Estimates, from a fitted model

Columns: ML-estimated average atomic volume [Å³/atom]; ML-estimated bulk modulus [gigapascals]
H6GeCo | 8.82, 26
PrKTe$_{2}$O$_{6}$ | 17.28, 41
Ge$_{2}$CS [P6$_{3}$/mmc] | 18.01, 39
NbAl$_{2}$ intermetallic | 16.07, 140
strontium gadolinium copper phosphide Sr$_{3}$Gd$_{2}$Cu$_{9}$P$_{7}$ | 17.36, 90
tantalum iodide TaI$_{5}$ | 38.6, 11
cerium chromium bismuth selenide CeCrBi$_{4}$Se$_{9}$ | 26.6, 48
magnesium zinc indium telluride Mg$_{4}$ZnIn$_{2}$Te$_{8}$ | 32.8, 32
Te2PPb2AuS3 | 26.3, 32
CaCu$_{2}$Sb$_{2}$ | 21.4, 66
Sc$_{0.92}$V$_{0.08}$N$_{0.87}$O$_{0.11}$ | 11.51, 200
CuH6C3N2Br4O | 15.15, 12
Ru$_{3}$Ga$_{2}$BrO$_{9}$ | 12.88, 120
La3Cu0.328Ag0.492SnS7 | 23.6, 59
ErTeClO$_{3}$ | 18.86, 46
MoAg$_{8}$C$_{4}$S$_{3}$O$_{2}$ | 17.16, 49
Cu$_{3}$P$_{7}$BrO$_{13}$ [Pca2$_{1}$] | 14.39, 28
Zr$_{4}$Fe$_{3}$Pt$_{16}$ intermetallic | 15.55, 240
neodymium lutetium germanide Nd$_{2}$LuGe$_{2}$ [P4/mbm] | 25.2, 71
CsNa3Sn2Ge12O30 | 13.79, 90
Ga$_{2}$Li$_{6}$RbO$_{6}$F | 11.29, 67
ErCu2Sb | 18.26, 90
Sr$_{2}$SiS$_{4}$ | 24.4, 41
Zn$_{4}$RbBP$_{2}$O$_{11}$ | 12.99, 66
IrPO$_{4}$ | 11.56, 110
CuSb$_{2}$H$_{12}$N$_{2}$O$_{8}$F$_{2}$ [C2/m] | 9.69, 27
lanthanum vanadium tungsten oxide LaV$_{3}$W$_{2}$O$_{15}$ | 14.19, 68
Na2CaFe2Si4O12F2 | 11.94, 100
Na2MgAl | 27.6, 20
KCa$_{2}$HN$_{2}$ | 16.48, 52
C$_{6}$I$_{11}$AuBr$_{3}$F$_{2}$P | 31.6, 10
Ga$_{6}$BRh$_{12}$ | 13.42, 210